Cu4P10Sn (space group R3m, rhombohedral), H interstitial by ML-DD-RSH-CAM (remark: further charges may be stable) -> ε(+1/0) − Ev 0.92 eV
MoN2Zr2 (space group I4/mmm, tetragonal), (112) facet by ML-DFT-PBEsol -> work function φ 3.18 eV
C6H8N4S (space group C2/c, monoclinic), (100) facet by ML-r2SCAN+rVV10 -> ionization potential (IP) 5.10 eV
O8Si3Zn2 (space group C2/m, monoclinic), (11-1) facet, from the bulk band edges by ML-DFT-HSE06 -> ionization potential (IP) 8.67 eV
C9H5N3S (space group P-1) by ML-r2SCAN+rVV10 -> effective mass of a hole (m*h) 4.6 m₀
AlO4Ta (space group P-421m, tetragonal), neutral O vacancy, μ_O at the O-rich limit by ML-DFT-r2SCAN -> formation energy 6.81 eV
KScTe2 (space group P63/mmc, hexagonal), Te vacancy by ML-r2SCAN with HSE06 band edges (remark: further charges may be stable) -> ε(0/−1) − Ev 1.61 eV
Be2C3W2 (space group P63/mmc, hexagonal) by ML-DFT-r2SCAN -> predicted band gap 0.00 eV
Ge–InxAl1−xAs (x = 0.125) heterointerface, coherently strained to (110)-oriented GaAs by ML-HSE06+SOC (remark: this method failed a lab check) -> valence band step from the second layer to the first layer 1.07 eV
ordered CsK0.5Rb1.5TaO4 (space group R-3, rhombohedral) by ML-PBE0 -> optical permittivity ε_opt 2.53
amorphous Al85Na15 oxide by ML-r2SCAN+rVV10 (remark: a learned potential made the glass) -> formation energy per atom (E_form) -3.12 eV per atom
GdMg (space group P4/mmm, tetragonal) by ML-DFT-r2SCAN -> plasma energy ħω_p 3.16 eV